Q: What does ML-r2SCAN+rVV10 give for CeBi3Cl8 in #12?
A: The hole effective mass mh* is 17.1 mₑ.

Task: estimate the ML-r²SCAN result for SrAg2S2 in #164.
Answer: hole effective mass mh* 0.95 mₑ

Task: estimate the ML-r2SCAN+rVV10 result for Rb4OSe2S8 in P-1.
Answer: hole effective mass mh* 5.0 mₑ

Task: estimate the ML-r2SCAN+rVV10 result for Rb2BaPaSe4 in #60.
Answer: hole effective mass mh* 34 mₑ

Task: estimate the ML-r²SCAN result for Rb2PtIn2O6 in #12.
Answer: hole effective mass mh* 3.5 mₑ

Q: What does ML-r²SCAN give for K2CuCl5 in #107?
A: The hole effective mass mh* is 2.15 mₑ.

Q: What does ML-r2SCAN+U give for mercuric chromate in #15?
A: The hole effective mass mh* is 2.23 mₑ.

Task: estimate the ML-r2SCAN+rVV10 result for Rb2Na4Pu3Sc3N12 in P3m1.
Answer: hole effective mass mh* 2.37 mₑ

Task: estimate the ML-HSE06 result for RaCd2P2 in #164.
Answer: hole effective mass mh* 0.44 mₑ

Task: estimate the ML-r²SCAN result for LiCrNpS4 in Imma.
Answer: hole effective mass mh* 4.9 mₑ

Task: estimate the ML-r²SCAN result for Na2CuPt2O6 in #12.
Answer: hole effective mass mh* 9.8 mₑ

Q: What does ML-r²SCAN give for KRbLiNiB7H24 in P4/n?
A: The hole effective mass mh* is 13.1 mₑ.

Q: What does ML-r²SCAN give for Gd7Ta3W4O30 in #2?
A: The hole effective mass mh* is 8.2 mₑ.

Task: estimate the ML-r²SCAN result for K3Tl3SnO8 in R-3m.
Answer: hole effective mass mh* 2.69 mₑ

Q: What does ML-r2SCAN+U give for Al2PdO5 in #15?
A: The hole effective mass mh* is 2.56 mₑ.

Q: What does ML-r2SCAN+U give for Al2VOF6 in C2/c?
A: The hole effective mass mh* is 31.8 mₑ.

Task: estimate the ML-r2SCAN+rVV10 result for arsenic in #85.
Answer: hole effective mass mh* 0.74 mₑ

Q: What does ML-r2SCAN+rVV10 give for CaAs4 in #92?
A: The hole effective mass mh* is 1.70 mₑ.

Task: estimate the ML-r2SCAN+rVV10 result for KRb2IrCl6 in #148.
Answer: hole effective mass mh* 6.2 mₑ

Task: estimate the ML-r2SCAN+rVV10 result for SrGeAs2 in #122.
Answer: hole effective mass mh* 0.266 mₑ

Q: What does ML-r²SCAN give for OsAsS in #4?
A: The hole effective mass mh* is 1.34 mₑ.

Task: estimate the ML-r2SCAN+rVV10 result for Sr10SnAs2N6 in Pnma.
Answer: hole effective mass mh* 1.67 mₑ

Task: estimate the ML-r2SCAN+rVV10 result for La4N2SeS2 in #12.
Answer: hole effective mass mh* 1.07 mₑ

Task: estimate the ML-r²SCAN result for Na2Sr2Ge2O7 in #40.
Answer: hole effective mass mh* 7.5 mₑ

Q: What does ML-r²SCAN give for Ga3AsS3 in P63mc?
A: The hole effective mass mh* is 0.92 mₑ.

Task: estimate the ML-r2SCAN+rVV10 result for RbKCoCl4 in #11.
Answer: hole effective mass mh* 9.9 mₑ

Q: What does ML-r2SCAN+rVV10 give for RbBeCl3 in C2/m?
A: The hole effective mass mh* is 4.7 mₑ.

Task: estimate the ML-r2SCAN+rVV10 result for B30H20Cl2 in #2.
Answer: hole effective mass mh* 8.9 mₑ

Q: What does ML-r²SCAN give for SrW2O6(TeO3) in Pnma?
A: The hole effective mass mh* is 5.0 mₑ.

Q: What does ML-r2SCAN+rVV10 give for C24H10N2Na2O18V4 in C2/c?
A: The hole effective mass mh* is 15.2 mₑ.

Q: What does ML-r2SCAN+U+rVV10 give for CsCe2Cl6 in #5?
A: The hole effective mass mh* is 21.1 mₑ.

Task: estimate the ML-HSE06 with spin-orbit coupling where it matters, averaged at 300 K, over all directions result for Zn12Bi7S4N7O8 in #166.
Answer: HSE06 mean hole effective mass mh* 0.91 mₑ